Estimates, from a fitted model

Columns: ML-estimated band gap [electron-volts]; ML-estimated incompressibility [gigapascals]; ML-estimated static dielectric constant
cubic Ba$_{0.91}$Ca$_{0.09}$S (Fm$\bar{3}$m): 3.67 48 12.2
C0.97N0.03: 2.63 150 6.1
PAl(SeO$_4$)$_2$: 5.51 41 8.3
Pb0.8Sn0.2Se0.82Te0.18: 0.10 48 317
Rb$_2$Sn$_3$Sb$_2$O$_{10}$: 3.34 90 13.7
Zn$_{0.25}$Mg$_{0.75}$Al$_2$O$_4$: 7.42 200 8.2
SrSiHgSe4: 2.59 38 13.6
WS$_{1.33}$Se$_{0.67}$: 1.92 57 11.5
Sc0.6Yb1.4Si2O7: 4.13 160 9.8
Rb$_{0.06}$Cs$_{1.94}$Ga$_2$GeSe$_6$: 2.31 17 8.5
V$_2$Sr$_3$Bi$_4$S$_{14}$: 1.13 37 24.2
Rb$_5$Bi(PSe$_3$)$_4$: 1.85 15 10.2
NaLuSb$_4$Te$_6$Se$_2$: 0.52 35 75
Zn$_2$FeBr$_6$: 3.73 18 5.9
Cs$_{1.98}$Cr$_{0.02}$AuAsS$_4$: 1.87 16 8.0
LiB$_6$Te: 2.40 100 10.2
tetragonal Cu$_{1.66}$Ag$_{0.34}$ZnSnS$_4$ (I$\bar{4}$): 1.47 68 10.6
KBi3Te5: 0.20 29 85
Sr0.97Al0.03O (Fm-3m): 5.64 90 14.9
Cs$_3$Bi$_{1.46}$Sb$_{0.54}$Br$_9$: 2.45 13 12.3
LiSrCO$_3$Br: 6.03 46 8.4
Ge$_{0.18}$TePb$_{0.82}$: 0.29 39 341
Os0.02Mo0.98Te2: 0.87 38 17.7
LaHoAs$_2$O$_8$: 5.46 130 12.0